Fm-3m RbI(110) on Pna21 MgGeN2(100) | ML-r2SCAN+rVV10 with HSE06 band edges | valence offset (film less substrate) -0.44 eV
BN(0001) [P6_3/mmc]/Al2O3(01-12) [R-3c] heterojunction, lattice match 2 | ML-r2SCAN+rVV10 with HSE06 band edges | valence offset (film less substrate) 1.28 eV